Surrogate-model predictions

With surrogate r²SCAN+rVV10, we obtain for pentatitanium trisilicide (10$\bar{1}$1)/PdHg (110) an ideal work of separation (W$_{sep}$) of 3 J/m². Calculations on silicon ditelluride (01$\bar{1}$1)/molybdenum (110) with surrogate r²SCAN+rVV10 yield an ideal work of separation (W$_{sep}$) of 3.3 J/m². With surrogate r²SCAN+rVV10, we obtain for palladium monosilicide (101)/TiW (110) [bcc (110)] an ideal work of separation (W$_{sep}$) of 3.6 J/m². With surrogate r²SCAN+rVV10, we obtain for Cu$_3$Au (111)/nickel diantimonide (101) an ideal work of separation (W$_{sep}$) of 1.8 J/m². Calculations on F-43m BAs(110) on I4/mmm Na4OI2(001) with surrogate r²SCAN+rVV10 yield an ideal work of separation (W$_{sep}$) of 0.3 J/m². With surrogate r²SCAN+rVV10, we obtain for ThGe (100)/titanium aluminide (110) an ideal work of separation (W$_{sep}$) of 2.2 J/m². Calculations on Pbam Ru5Si3(110) on P-4m2 InGaSb2(100) [zincblende (110)] with surrogate r²SCAN+rVV10 (remark: this method failed a lab check: work of separation) yield an ideal work of separation (W$_{sep}$) of 2.6 J/m². Calculations on silicon ditelluride (10$\bar{1}$0)/titanium dioxide (101) [I4$_1$/amd] with surrogate r²SCAN+rVV10 (remark: this method failed a lab check: work of separation) yield an ideal work of separation (W$_{sep}$) of 0.2 J/m².